Estimates for ideal, clean interfaces

cubic hafnium oxide (111) with a beryllium(101̄0) overlayer by ML-r2SCAN+rVV10 (remark: this method failed a lab check: work of separation) -> work of separation (WoS) 0.97 J m⁻²
TaIr₃(110) with a dinickel silicide (100) overlayer by ML-r2SCAN+rVV10 -> work of separation (WoS) 4.6 J m⁻²
tetragonal germanium dioxide (101) with a barium iodide (001) overlayer by ML-r2SCAN+rVV10 -> work of separation (WoS) 0.54 J m⁻²
barium orthovanadate (0001) with a PrMg(110) overlayer by ML-r2SCAN+rVV10 (remark: this method failed a lab check: work of separation) -> work of separation (WoS) 0.61 J m⁻²
BaAg₅(0001) with an AuZn(100) overlayer by ML-r2SCAN+rVV10 -> work of separation (WoS) 2.02 J m⁻²
PdGa(110) with a TaIr₃(110) overlayer by ML-r2SCAN+rVV10 -> work of separation (WoS) 4.52 J m⁻²
AgCd₂GaS₄(110) with a rhombohedral molybdenum disulfide (0001) overlayer by ML-r2SCAN+rVV10 -> work of separation (WoS) 0.25 J m⁻²
BaMoO₃(111) with a rhodium silicide (111) overlayer by ML-r2SCAN+rVV10 -> work of separation (WoS) 3.15 J m⁻²
Pm-3m YZn(110) on P4/mmm BaNb7O9(001) by ML-r2SCAN+rVV10 -> work of separation (WoS) 1.78 J m⁻²
trinickel silicide (111) with an antimony(0001) overlayer by ML-r2SCAN+rVV10 -> work of separation (WoS) 1.58 J m⁻²
zinc gallium selenide (100) with a chrome carbide (100) overlayer by ML-r2SCAN+rVV10 (remark: this method failed a lab check: work of separation) -> work of separation (WoS) 1.93 J m⁻²
Ba₂Nb₅O₉(001) with a dimolybdenum boride (211) overlayer by ML-r2SCAN+rVV10 -> work of separation (WoS) 2.04 J m⁻²
yttrium oxyfluoride (0001) with a tin(101) overlayer by ML-r2SCAN+rVV10 (remark: this method failed a lab check: work of separation) -> work of separation (WoS) 0.29 J m⁻²
tetragonal lead titanate (100) with a copper indium diselenide (110) overlayer by ML-r2SCAN+rVV10 -> work of separation (WoS) 0.68 J m⁻²
t-ZrO₂(100) with a niobium triselenide (101̄) overlayer by ML-r2SCAN+rVV10 (remark: this method failed a lab check: work of separation) -> work of separation (WoS) 0.4 J m⁻²
beryllium(0001) coating on Si-ended ruthenium monosilicide (111) (caesium chloride structure) by ML-r2SCAN+rVV10 (remark: this method has passed no lab check, and failed one on pairs that react) -> interfacial cleavage energy 2.65 J m⁻²